Surrogate-model predictions

Task: estimate the surrogate HSE06 result for the Ag_Ca-As_Ca pair in CaF2 in Fm-3m.
Answer: binding energy for E_F pinned at mid-gap 0.7 eV

Task: estimate the ML-predicted HSE06 result for a single Al atom replacing Zr in the first coordination shell of substitutional Si on the Zr site in m-ZrO2.
Answer: fixed-charge binding energy (q = 0) 0.79 eV

Task: estimate the ML-estimated HSE06 result for substitutional Zn on the Hf site and the F_O substitutional defect on neighbouring sites in zircon-type HfSiO4.
Answer: binding energy (attraction positive) for F_O(+1) + Zn_Hf(-2) → F_O–Zn_Hf(-1) 1.44 eV

Q: What does estimated HSE06 give for Br on Si's site next to interstitial H in 3C-SiC?
A: The energy lowering upon pairing, Br_Si(+1) + H_i(+1) → Br_Si–H_i(+2) is 0.97 eV.

Q: What does surrogate HSE06 give for Y on Si's site next to a vacancy of Si in quartz (SiO2) in P3221?
A: The binding energy (attraction positive) for Y_Si(-1) + v_Si(0) → Y_Si–v_Si(-1) is 3.12 eV.

Task: estimate the ML-predicted HSE06 result for interstitial Mg directly beside one P atom in place of a host Mg atom in rock-salt MgO.
Answer: defect-pair binding energy for P_Mg(-1) + Mg_i(+1) → P_Mg–Mg_i(0) 3.6 eV

Task: estimate the surrogate HSE06 result for Cl on Ge's site next to Si on Ge's site in alpha-Ge.
Answer: binding energy (positive if they attract) (Cl_Ge(-1) + Si_Ge(0) → Cl_Ge–Si_Ge(-1)) 0.26 eV

Task: estimate the ML-HSE06 result for the nearest-neighbour configuration of substitutional S on the C site and the Fe_i defect in diamond (C).
Answer: binding energy (attraction positive) for S_C(-1) + Fe_i(-1) → S_C–Fe_i(-2) 2.82 eV

Task: estimate the ML-estimated HSE06 result for the nearest-neighbour pair of a single Na interstitial and the Si vacancy in Si2N2O in Cmc21.
Answer: binding energy of the pair in charge state +1 1.02 eV

Q: What does ML-estimated HSE06 give for the nearest-neighbour pair of an extra Li atom between lattice sites and one Li atom in an interstitial position in zinc-blende GaAs?
A: The fixed-charge binding energy (q = +2) is -0.3 eV.

Q: What does ML-estimated HSE06 give for Au at a site normally held by Si and the Be_i defect on neighbouring sites in diamond cubic Si in Fd-3m?
A: The charge-conserving binding energy for Au_Si(-1) + Be_i(0) → Au_Si–Be_i(-1) is 1.24 eV.

Task: estimate the ML-predicted HSE06 result for the Li-on-Al substitution next to Zr on the Al sublattice in α-Al2O3.
Answer: binding energy of the -2 complex 0.32 eV